Calculated results with some random noise added

Formula & Space group & Case & Method & Remark & Result \\
\hline
rock salt ZrN & Fm-3m, cubic & vacancy-mediated Re diffusion on the Zr sublattice & approximate r2SCAN & The lowest form has the vacancy as far from the guest as the definition allows, so they may repel, and be kept together only by the definition & migration barrier (in all three dimensions) 2.84 eV \\
α-quartz GeO2 & P3121, trigonal & F interstitial migration, 1- charge state & approximate r2SCAN & - & migration barrier (along [0 0 1]) 0.56 eV \\
monoclinic HfO2 & P21/c, monoclinic & Ca interstitial migration, 2+ charge state & approximate HSE06 & - & migration barrier (within the (-1 0 2) plane) 2.18 eV \\
orthorhombic YF3 & Pnma, orthorhombic & Pt interstitial migration, neutral charge state & approximate r2SCAN & - & migration barrier (along [0 1 0]) 0.6 eV \\
monoclinic ZrO2 & P21/c, monoclinic & In interstitial migration, 3+ charge state & approximate r2SCAN & - & migration barrier (within the (-1 0 2) plane) 2.32 eV \\
AlAs & F-43m & Fe migration by the interstitial mechanism, zinc-blende, charge +1, unpaired electrons: 3 & approximate r2SCAN & - & migration barrier (in all three dimensions) 0.86 eV \\
ordered crystalline InGaZnO4 & P2/m, monoclinic & K interstitial migration, 1+ charge state & approximate r2SCAN & r2SCAN's barrier changed by -0.36 eV from the smaller supercell to the larger, so it may not be converged in the cell's size; In r2SCAN a form with the displaced host atom further from the guest, or the host further rearranged, lies up to 0.2 eV below the lowest compact form & migration barrier (along [0 1 0]) 0.78 eV \\
zinc blende ZnSe & F-43m, cubic & vacancy-mediated N diffusion on the Se sublattice, 1+ charge state & approximate r2SCAN & - & migration barrier (in all three dimensions) 2.78 eV \\
θ-Al2O3 & C2/m, monoclinic & Au interstitial migration, 1- charge state & approximate r2SCAN & In r2SCAN a form with the displaced host atom further from the guest, or the host further rearranged, lies up to 0.5 eV below the lowest compact form & migration barrier (along [0 1 0]) 1 eV \\
zircon-type ZrSiO4 & I41/amd, tetragonal & K interstitial migration, 1+ charge state & approximate r2SCAN & - & migration barrier (along [0 0 1]) 0.18 eV \\
wurtzite AlN & P63mc, hexagonal & vacancy-mediated Fe diffusion on the Al sublattice, 3- charge state, unpaired electrons: 5 & approximate r2SCAN & - & migration barrier (within the (0 0 1) plane) 2.31 eV \\